Surrogate-model predictions

* bixbyite Sc2O3, complex of Y replacing a Sc atom and a C interstitial: surrogate HSE06 (remark: shallow levels aren't counted) energy of the +1/0 transition above the valence band top 3.09 eV
* BeO (P63mc), As migration by the interstitial mechanism, wurtzite, charge 0: ML-estimated HSE06 migration energy 1.19 eV
* ZnS, interstitially diffusing Pt, q = +2, zinc-blende: estimated r2SCAN rate-limiting migration barrier 0.93 eV
* wurtzite ZnO (P63mc), Be on the Zn site paired with an extra, interstitial Zn atom: ML-estimated HSE06 binding energy when E_F lies at the conduction band's bottom 0.86 eV
* monoclinic Ga2O3, Zr on the Ga site next to a Cr_i interstitial: estimated HSE06 (remark: shallow levels aren't counted) +3/+2 level relative to the VBM 2.38 eV
* α-quartz SiO2 (P3221), K at a site normally held by Si adjacent to Ge at a site normally held by Si: ML-predicted HSE06 complex binding energy for total charge -3 0.08 eV
* 3C-SiC, nearest-neighbor pair of a C interstitial and Sb substituting for Si: estimated HSE06 (remark: shallow levels aren't counted) (+3/+2) level measured from the valence band maximum 0.35 eV
* ZnTe (F-43m), P_i with charge +1, zinc-blende: ML-estimated HSE06 long-range migration barrier 0.56 eV
* fluorite CaF2, N_i in charge state +3: ML-predicted r2SCAN migration barrier 0.92 eV
* rock-salt MgO, Mg vacancy beside Fe replacing a Mg atom: surrogate HSE06 binding energy (positive if they attract) (Fermi level at mid-gap) 1.09 eV
* monoclinic HfO2, complex of O at an interstitial site and the Te_O substitutional defect at nearest-neighbour separation: ML-predicted HSE06 (remark: shallow levels aren't counted) ε(0/-2) referenced to the valence band edge 3.14 eV
* Hf0.5Zr0.5O2 in hafnia's polar orthorhombic form, with Hf and Zr in alternate (001) planes, rhenium substituting for hafnium next to yttrium on the zirconium site: estimated HSE06 binding energy (positive if they attract) (Re_Hf(0) + Y_Zr(-1) → Re_Hf–Y_Zr(-1)) 0.1 eV
* rutile SnO2, nearest-neighbour configuration of one Cu atom in an interstitial position and N at an interstitial site: surrogate HSE06 (remark: shallow levels aren't counted) ε(+4/+3) above the valence band maximum 0.49 eV
* monoclinic ZrO2 (P21/c), complex of La in place of one Zr atom and P in place of one O atom: ML-HSE06 reaction energy gain for La_Zr(-1) + P_O(+1) → La_Zr–P_O(0) 0.73 eV
* wurtzite GaN, Be interstitial next to an extra, interstitial O atom: ML-HSE06 (remark: shallow levels aren't counted) location of ε(+2/0) above the valence band edge 1.61 eV
* cubic BAs (F-43m), complex of F on the As site and Hf replacing a B atom: ML-predicted HSE06 binding energy (positive if they attract) (Fermi level at mid-gap) 1.85 eV
* bulk 2H-MoS2, Ge on the Mo site beside substitutional As on the S sublattice: ML-predicted HSE06 (remark: shallow levels aren't counted) CBM-referenced depth of ε(0/-1) 1.25 eV
* α-Al2O3, nearest-neighbour pair of K substituting for Al and Mg substituting for Al: ML-HSE06 (remark: shallow levels aren't counted) (-2/-3) level measured from the valence band maximum 2.74 eV
* wurtzite AlN, Ag_Al-Br_N pair: estimated HSE06 binding energy for E_F pinned at the conduction band's bottom 1.11 eV
* cubic GaAs, fluorine substituting for arsenic beside boron in place of one gallium atom: surrogate HSE06 (remark: shallow levels aren't counted) +2/0 level relative to the VBM 0.69 eV
* diamond cubic Si (Fd-3m, No. 227), substitutional Sn atom next to the vanadium interstitial: surrogate HSE06 complex binding energy ((Sn_Si-vanadiumᵢ)²⁺ formed from Sn_Si⁰ + vanadiumᵢ²⁺, positive means attraction) 0.13 eV
* C (Fd-3m), interstitial Li next to interstitial Mn: ML-estimated HSE06 complex binding energy, Li_i(+1) + Mn_i(+2) → Li_i–Mn_i(+3) -1 eV
* cubic Y2O3 (Ia-3), nearest-neighbor pair of a potassium interstitial and silver replacing an yttrium atom: ML-estimated HSE06 (remark: shallow levels aren't counted) transition level below conduction band (0/-1) 4.16 eV
* germanium, nearest-neighbor pair of a missing Ge atom and Nb at a Ge site: surrogate HSE06 binding energy (positive if they attract) (Nb_Ge(+1) + v_Ge(-2) → Nb_Ge–v_Ge(-1)) 1.72 eV
* InGaZnO4 (P2/m), complex of aluminum replacing a zinc atom and a cobalt atom at an interstitial site, an ordered alloy: ML-estimated HSE06 (remark: shallow levels aren't counted) (+3/+2) level measured from the valence band maximum 1.47 eV
* Y3Al5O12 (Ia-3d), migration of interstitial Te, garnet, charge 0: ML-predicted r2SCAN diffusion barrier 0.77 eV
* InGaAs2 (P-4m2), diffusing Nb interstitials [+2], ordered zinc-blende: estimated r2SCAN kinetic barrier to long-range diffusion 1.2 eV
* hexagonal BN, complex of one B atom in place of a host N atom and one In atom in place of a host B atom at nearest-neighbour separation: ML-HSE06 binding energy (positive if they attract) (B_N(+1) + In_B(+1) + h⁺ → B_N–In_B(+3)) 3.56 eV
* 2H-WS2 (P63/mmc), complex of Si on the W site and interstitial Na: estimated HSE06 (remark: shallow levels aren't counted) ε(0/-1) − E_V 0.17 eV
* CoSi2, Pt_Si with a neighbouring V_Si, fluorite-type: surrogate r2SCAN kinetic barrier to long-range diffusion 1.91 eV
* bixbyite In2O3 (Ia-3), Hf on In's site next to Y on In's site: ML-HSE06 charge-conserving binding energy for Hf_In(+1) + Y_In(0) → Hf_In–Y_In(+1) 0.07 eV
* hexagonal La2O3, Cl on O's site next to F on O's site: ML-estimated HSE06 (remark: shallow levels aren't counted) 0/-1 ionization level above the VBM 5.02 eV